Estimated by a model fitted to DFT

compound & symmetry & system & method & result \\
\hline
monoclinic HfO2 & P21/c & nearest-neighbor pair of a H_i interstitial and a chromium atom at an interstitial site & surrogate HSE06 & binding energy (positive if they attract) (Cr_i(+1) + H_i(+1) → Cr_i–H_i(+2)) -0.1 eV \\
corundum (Al2O3) & - & single Zn atom replacing Al immediately neighbouring Br at a site normally held by O & surrogate HSE06 & binding energy (positive if they attract) (Br_O(+1) + Zn_Al(0) → Br_O–Zn_Al(+1)) 1.04 eV \\
4H-SiC & - & 1NN complex of the Be interstitial with one S atom in place of a host C atom & ML-estimated HSE06 & binding energy (positive if they attract) (between neutral defects) 0.77 eV \\
wurtzite GaN & - & Be_Ga-Hf_Ga complex & ML-HSE06 & binding energy (positive if they attract) (between neutral defects) 3.38 eV \\